Estimates from a network trained on simulations for materials that may not exist (not first-principles results):

| compound | symmetry | case | theory | remark | result |
|---|---|---|---|---|---|
| Sc6Al2N | Fm-3m | - | ML-r²SCAN | - | shear modulus 55 GPa |
| amorphous Si0.8Ta0.2O2.1 on monolayer WSe2 | - | - | ML-r2SCAN with hybrid band edges | a learned potential made the glass; this method failed a lab check | electron barrier 1.3 eV |
| AlAs0.6875P0.3125/GaAs0.625Sb0.375 on GaAs(001) | - | - | ML-HSE06 + spin-orbit coupling | this method failed a lab check | electron barrier from the first layer into the second 0.2 eV |
| Nb4TiSe10 | Cmcm | - | ML-r2SCAN+rVV10 | - | shear modulus 25 GPa |
| Nb2RhGa3 | P63/mmc | - | ML-r²SCAN | - | plasma frequency 3.0 eV |
| BiHfNbO6 | P4_2nm | (110) surface plane | an ML model of the study of adsorption in HSE06 (starting from r2SCAN+rVV10's structures) | - | adsorption energy of S by HSE06 0.8 eV |
| Sc2InN3 | C2/m | - | ML-HSEsol | - | static dielectric constant 47 |
| FeSb4O12 | P1 | - | ML-r2SCAN+U and HSE06 | - | electronic permittivity 4.5 |
| YAs on InGaAs2(001) | - | - | ML-r²SCAN | - | interface energy 0.7 J/m² |
| Nb5Fe3B15Mo2 | Pnma | - | ML-r²SCAN | - | bulk modulus 284 GPa |
| tetragonal SrWO4(101)/tetragonal InGaSb2(001) [zincblende (100)] heterostructure | - | - | ML-r2SCAN+rVV10 with HSE06 band edges | - | valence offset (film less substrate) -4.3 eV |
| Gd7LaO12 | I212121 | - | ML-r²SCAN | - | mean electron effective mass 0.6 m_e |
| Ti0.9Ga0.1O1.95 on top of Ge | - | - | ML-r2SCAN with hybrid band edges | a learned potential made the glass; this method failed a lab check | electron barrier 1.1 eV |
| C12H10MnN12 | P-1 | - | ML-r2SCAN+rVV10 | - | formation energy 0.1 eV/atom |
| TiP3N4 | Pm-3m | Va_N[0] defect, N-rich limit | ML-r²SCAN | - | formation energy 0.5 eV |
| Hf3Si2–AlAs(001) interface | - | - | ML-r²SCAN | - | interface energy 0.8 J/m² |